Estimates, from a fitted model

For each compound: ML-estimated polycrystalline Young's modulus [gigapascals]; ML-estimated average atomic volume [Å³ per atom]; ML-estimated thermal conductivity [W m⁻¹ K⁻¹]
LaC<sub>10</sub>W<sub>2</sub>: 313, 10.83, 18.5
Ge<sub>0.75</sub>Sn<sub>0.25</sub>: 91, 25.2, 8.3
HfNiSb: 159, 17.40, 11.0
Ti2RhC (space group P63/mmc): 219, 12.88, 25.7
Hf5C5Cl2N3: 141, 13.64, 18.3
Cl<sub>9</sub>Ca<sub>5</sub>N<sub>3</sub>: 37.5, 22.8, 1.49
Fe3.82Ge0.18N0.95 (space group I4/mcm): 154, 10.90, 8.1
IRu<sub>2.7</sub>Ga<sub>0.3</sub>: 90, 18.86, 5.5
Ta<sub>2</sub>Zr<sub>2</sub>Sb<sub>3</sub> (space group No. 12): 149, 21.4, 5.9
Ti<sub>0.77</sub>Zr<sub>0.23</sub>Cu<sub>2</sub>: 147, 13.73, 21.6
Zr<sub>2</sub>SbC (space group No. 194): 202, 17.93, 20.1
Yb<sub>2</sub>Sm<sub>2</sub>Lu<sub>2</sub>Si<sub>6</sub>O<sub>21</sub>: 185, 12.75, 3.91
Fe<sub>0.9</sub>Ni<sub>0.1</sub>: 182, 11.92, 54
Gd<sub>0.11</sub>Y<sub>0.89</sub>Ni<sub>3</sub>: 155, 14.56, 12.3
Ta<sub>10</sub>Pt: 231, 17.81, 14.3
V<sub>0.04</sub>Ti<sub>0.96</sub>C<sub>0.97</sub>: 457, 10.52, 36.7